These calculated values have been blurred a little, so none is exact

approximate HSE06 gives a complex of Zn at a site normally held by Ga and interstitial Ga at nearest-neighbour separation in hexagonal GaN (remark: Zn_Ga–Ga_i(+2) has rearranged away from the named sites; Zn_Ga–Ga_i(0) has rearranged away from the named sites) a thermodynamic charge transition level (+2/0) from the valence band of 3.39 eV.

approximate HSE06 predicts that substitutional phosphorus on the silicon sublattice beside phosphorus on the silicon site in orthorhombic Si2N2O has a binding energy (positive if they attract) (Fermi level at mid-gap) of -0.83 eV.

approximate r2SCAN gives interstitially diffusing Mo [+2] in orthorhombic YF3 (unpaired electrons: 2) a hopping barrier for long-range diffusion (along [0 1 0]) of 2.29 eV.

approximate HSE06 gives Be substituting for Ga paired with a Mg atom occupying a Ga site in monoclinic Ga2O3 an energy lowering upon pairing, Be_Ga(-1) + Mg_Ga(-1) → Be_Ga–Mg_Ga(-2) of -0.24 eV.

approximate HSE06 predicts that N on O's site next to Ta on Hf's site in HfZrO4 (Pc) (an ordered alloy) (remark: some electrons of N_O–Ta_Hf(-4) may be the host's own; some electrons of N_O–Ta_Hf(-5) may be the host's own; N_O–Ta_Hf(-5) may not be converged) has a location of ε(-4/-5) above the valence band edge of 5.68 eV.

approximate r2SCAN gives Ta migration by the interstitial mechanism in Y2O3 (Ia-3) (bixbyite, charge +5) (remark: r2SCAN's barrier changed by -0.42 eV from the smaller supercell to the larger, so it may not be converged in the cell's size; In r2SCAN a form with the displaced host atom further from the guest, or the host further rearranged, lies up to 0.8 eV below the lowest compact form) a migration energy (in all three dimensions) of 2.01 eV.

approximate r2SCAN gives interstitial chromium diffusion in HfO2 (Pca21) (polar orthorhombic, charge +3, unpaired electrons: 3) a long-range migration barrier (along [0 0 1]) of 3.54 eV.

approximate HSE06 gives the 1NN complex of the Al vacancy with a single Ga atom replacing Al in wurtzite AlN (remark: Ga_Al–v_Al can rearrange into a lower defect; v_Al can rearrange into a lower defect) a binding energy when E_F lies at mid-gap of 0.57 eV.

approximate HSE06 predicts that Br_i with charge -1 in SiC (4H) has a migration barrier (within the (0 0 1) plane) of 1.18 eV.

approximate HSE06 predicts that a nearest-neighbor pair of a Hf_Zr substitution and C substituting for O in m-ZrO2 has an energy gain upon C_O(+3) + Hf_Zr(0) → C_O–Hf_Zr(+3) of -0.08 eV.

approximate HSE06 predicts that N on the O site next to a Si atom occupying a Hf site in hafnon, HfSiO4 has an energy of the +3/+1 transition above the valence band top of 2.07 eV.

approximate HSE06 predicts that the C_N-Mg_B pair in zinc-blende BN has a fixed-charge binding energy (q = -1) of 0.65 eV.

approximate HSE06 predicts that N on the O site beside a F_O substitution in α-quartz GeO2 (remark: F_O–N_O(0) has rearranged away from the named sites) has a binding energy in the neutral charge state of 4.24 eV.

approximate HSE06 gives the first-neighbour pair formed by substitutional Zn on the Si site and Sn substituting for Si in diamond cubic Si (Fd-3m) a binding energy (Fermi level at the conduction band's bottom) of -0.26 eV.

approximate HSE06 gives the 1NN complex of B on the Si sublattice with an interstitial O atom in β-Si3N4 (remark: the host may rearrange around B_Si–O_i(-3); B_Si–O_i can rearrange into a lower defect) a ε(-1/-3) − E_V of 3.13 eV.

approximate HSE06 predicts that Zn occupying one Ga site paired with an empty As lattice site at nearest-neighbour distance in zinc-blende GaAs (remark: v_As can rearrange into a lower defect) has a Fermi-level-dependent binding energy at mid-gap of 1.05 eV.

approximate HSE06 predicts that interstitially diffusing Cu in the +1 charge state in SnO (tetragonal) has an activation energy for migration (within the (0 0 1) plane) of 0.07 eV.

approximate HSE06 predicts that the B_Si substitutional defect immediately neighbouring substitutional P on the Si site in α-quartz SiO2 (remark: the host may rearrange around B_Si–P_Si(-2)) has a binding energy (positive if they attract) (Fermi level at the conduction band's bottom) of -0.32 eV.

approximate HSE06 predicts that C occupying one Al site as a nearest neighbour of Ge at a site normally held by Al in alpha-Al2O3 (R-3c) (remark: C_Al–Ge_Al(-2) has rearranged away from the named sites; the host may rearrange around C_Al–Ge_Al(-2)) has a defect-pair binding energy for C_Al(-1) + Ge_Al(-1) → C_Al–Ge_Al(-2) of 2.08 eV.

approximate HSE06 predicts that Ca_int(+2) in cuprite Cu2O has a migration barrier (in all three dimensions) of 0.52 eV.

approximate r2SCAN predicts that B on interstitial sites in NiSi (orthorhombic) has a migration enthalpy (along [1 0 0]) of 0.82 eV.

approximate r2SCAN predicts that Pt_int with charge +2 in TiO2 (P42/mnm) (rutile) has a migration barrier (along [0 0 1]) of 0.95 eV.

approximate HSE06 gives the nearest-neighbour pair of Sn substituting for Ga and the O monovacancy in InGaZnO4 (P2/m) (an ordered alloy) a +3/+1 charge-state transition energy above the VBM of 0.74 eV.

approximate HSE06 gives Mg on In's site in bixbyite In2O3 a (0/-1) level measured from the valence band maximum of 1.23 eV.